Estimates, from a fitted model

For each compound: ML-estimated enthalpy of formation [eV atom⁻¹]; ML-estimated total thermal conductivity [W/(m K)]; ML-estimated average atomic volume [Å³ per atom]
SbEuO3 is -2.5 3.52 15.2
P2F6 (R-3c) is -2.4 1.69 17.5
SrEr2S4 (Pnma) is -2.4 1.97 24
AgIO2F2 is -0.9 0.429 15.7
NaPrAlF7 is -3.9 1.94 12.8
Zn2BrO3 is -1.3 2.28 15.7
RbVO4 is -1.9 1.37 17.3
WSI4 is -0.26 0.90 35
Ti0.7Fe2.3O4 is -2.1 3.51 10.7
Al3Fe is -0.28 6.9 14.7
SiS3Ni is -0.69 4.91 18.2
Ca0.94Er0.007F2.06 is -4.3 8.4 13.5
Sb3S is -0.14 1.09 27
Cs6SrEr4I18Br2 is -1.8 0.338 45
Al3Sc0.7Hf0.3 is -0.46 38.1 17.4
DyF5Tl2 is -3.0 0.95 18.8
Sr3Cl (Pnma) is -1.0 9.8 45
V3Co is -0.18 32.9 12.8
Sn2FeF7 (P21/c) is -2.4 1.03 15.7
FeAg2SnTe4 is -0.14 1.00 31
Hf0.1Zr0.9Zn2 (Fd-3m) is -0.39 18.6 16.9
Co2TiPt is -0.49 39.8 12.8
YbRh3 is -0.47 33.4 15.8
NbBr2 is -1.1 2.79 26
YbCd2 is -0.35 30.4 26
La4O7 is -3.6 4.00 16.1
FeTeO4 is -1.4 5.00 11.9
GdPdW is -0.34 14.3 19.5
Rb2NaLaCl6 is -2.4 0.79 32
K3Sn11 is -0.21 16.7 32
lanthanum orthoantimonate (P2/c) is -2.7 4.26 14.3
YO3Rh is -2.5 5.5 11.3